Estimates for ideal, clean interfaces

estimated r²SCAN+rVV10 run on Nb3S4(10-10) deposited on La3TaO7(001) (remark: this method failed a lab check: work of separation) finished: work of separation (WoS) = 1.42 J m-2
estimated r²SCAN+rVV10 run on P42/mnm CoGa3(111) on Fm-3m LaMg3(111) finished: work of separation (WoS) = 2.66 J m-2
estimated r²SCAN+rVV10 run on Hf(0001)/Nb2C(0001) (remark: this method has passed no lab check, and failed one on pairs that react) finished: interfacial cleavage energy = 4.57 J m-2
estimated r²SCAN+rVV10 run on Na(110)/VC(001) (remark: this method has passed no lab check, and failed one on pairs that react) finished: interfacial cleavage energy = 1.13 J m-2
estimated r²SCAN+rVV10 run on cubic BN(110) deposited on B6O(01-12) finished: work of separation (WoS) = 1.8 J m-2
estimated r²SCAN+rVV10 run on P63/mmc Dy(0001) on Fd-3m HfMo2(111) finished: work of separation (WoS) = 3.79 J m-2
estimated r²SCAN+rVV10 run on V3Ge(100) deposited on Ti3Al(10-10) finished: work of separation (WoS) = 4.46 J m-2
estimated r²SCAN+rVV10 run on SrS(100) deposited on CaAgP(10-10) finished: work of separation (WoS) = 0.8 J m-2
estimated r²SCAN+rVV10 run on AuSn(10-11) deposited on Pb(111) finished: work of separation (WoS) = 1.33 J m-2
estimated r²SCAN+rVV10 run on Pm-3m ScPt(110) on Pnma CuSbS2(001) (remark: this method failed a lab check: work of separation) finished: work of separation (WoS) = 1.95 J m-2
estimated r²SCAN+rVV10 run on Mo3Ga(110) deposited on Cu3Sn(100) finished: work of separation (WoS) = 3.71 J m-2
estimated r²SCAN+rVV10 run on Sr3P2O8(0001) deposited on CaGe2O5(010) finished: work of separation (WoS) = 0.52 J m-2